A fitted model's guesses for real and hypothetical materials (not first-principles results):

YHo3N4 [Fm-3m] by ML-r2SCAN -> resistivity ρ at 300 K 43.8 micro-ohm cm
CaSnO3/LaAl0.5Y0.5O3 heterojunction, pseudomorphic on PbZr0.75Sn0.25O3(001) by an ML model of a dielectric-dependent hybrid + spin-orbit coupling (remark: this method failed a lab check) -> CBM of LaAl0.5Y0.5O3 relative to CaSnO3 2.75 eV